Rough figures, taken from calculations and perturbed at random.

Note on the Ge/Si(001) heterojunction with Al on an interfacial Ge or Si site (1.69×10¹⁴ per cm²): energy relative to the main interface site (in place of Ge, in the second atomic layer of Ge) with approximate HSE is 0.03 eV.
Checked the approximate r2SCAN+rVV10 with HSE06 band edges electron barrier from the lower sheet into the upper for BiTeBr on PtSe2 and got -0.6 eV.
For a system consisting of Sb in place of Ge or Si at the interface of Si0.5Ge0.5 on Si(110) (1.19×10¹⁴ per cm²) (remark: the alloy is an ordered stand-in), the approximate r²SCAN energy relative to the main interface site (in place of Si, in the interior of Si0.5Ge0.5) is about -0.03 eV.
What does approximate HSE give for the segregation energy (from the interior of Si) of Zn in place of Ge or Si at the interface of Si0.5Ge0.5 on Si(001) (1.69×10¹⁴ per cm²) (remark: the alloy is an ordered stand-in)? -0.5 eV.
This section concerns substitutional Sn on Ge site 4 in atomic layer 3, with 4 Si as nearest neighbours, at an amorphous Ni0.50(Si,Ge)0.50 contact to Si0.5Ge0.5 (sample 2), whose segregation energy from the bulk in approximate r2SCAN (VASP, relaxed) is -0.10 eV.
